## BaIn2P2 [P2/m]
ML-r2SCAN+rVV10 results
predicted band-gap energy: 0.78 eV

## Dy3BeIrSe7 [P6_3]
ML-r²SCAN results
bulk modulus B_0: 65 GPa

## Sc4C3(110)/Cs2HgO2(101)
ML-r2SCAN+rVV10 results
remark: this method failed a lab check
work per unit area to separate the interface into two free surfaces: 1.63 J/m^2

## CuRhSe2S2 [P3m1]
ML-r²SCAN results
plasma frequency: 2.20 eV

## NbIr deposited on N-terminated diamond(100)
ML-r²SCAN results
specific interfacial energy: 2.98 J/m^2

## Sc6Fe2Au(101) [Immm]
ML-BEEF-vdW, on RPBE's structures results
E_ads(H) from BEEF-vdW: -0.95 eV

## CuAu(101) on GaPO4(01−12) (berlinite structure)
ML-r2SCAN+rVV10 with HSE06 band edges results
n-type barrier height: 2.67 eV

## CoTa2Ir9 [P4/mmm]
ML-r²SCAN results
E_f: -0.47 eV per atom

## SmCo2B2 [I4/mmm], (101) surface
ML-r²SCAN results
E_vac − E_F: 4.60 eV

## Ta2SiB2Pt7 [I4/mcm]
ML-r²SCAN results
bulk modulus B_0: 262 GPa

## amorphous Fe71Ge29
ML-r²SCAN results
remark: a learned potential made the glass; the modulus is about 15% above a fully relaxed glass's
tensile modulus: 121 GPa

## Sc4CrSi2Au10 [P-42m]
ML-r²SCAN results
plasma frequency: 3.26 eV

## interface between a-Hf0.7Zr0.3O2 and 4H-SiC
ML-r2SCAN with hybrid band edges results
remark: a learned potential made the glass; this method failed a lab check
electron tunneling barrier: 0.70 eV

## C7H6AgN5 [P2_1/c]
ML-r2SCAN+rVV10 results
bulk modulus B_0: 21.5 GPa

## BaGa2Cu7TePt3 [F-43m], (100) surface
an ML model of the study of adsorption in HSE06+D4 (starting from r2SCAN's structures) results
ΔE_ads of O (HSE06-D4): 0.29 eV

## 47.5Al2O3–30.5SiO2–11.9Li2O–10.2P2O5 glass (mol%)
ML-r2SCAN with HSE06's shift results
remark: a learned potential made the glass; this method failed a lab check
predicted band gap energy by the Tauc method: 6.31 eV

## AlI2Br [C2/m]
ML-r2SCAN+rVV10 results
effective mass of electrons: 0.83 m_e

## Zn4Ga8Ag9 [C2/m]
ML-r²SCAN results
modulus of elasticity in shear: 21.6 GPa

## BaCu2Se2(100) covered by Ti5Te4(110)
ML-r2SCAN+rVV10 with HSE06 band edges results
remark: this method failed a lab check
n-type barrier height: 0.80 eV

## Al2AsP [P-4m2], point defect Mg_Al
ML-HSE results
remark: further charges may be stable
trap level E_t − E_v (0/−): 0.14 eV

## Mg3Cu6In [P21/m], (10-1) surface
ML-r²SCAN results
surface energy per unit area: 1.11 J/m^2

## Al3B(11-22) [P-6m2]
ML-GGA-PBEsol results
surface energy per unit area: 1.14 J/m^2

## YAgOSe [P4/nmm], (102) surface, from the bulk band edges
ML-HSE results
ionisation energy: 5.26 eV

## K5BaSn2As2P3 [I-42d]
ML-HSE06+D3 results
predicted band-gap energy: 1.76 eV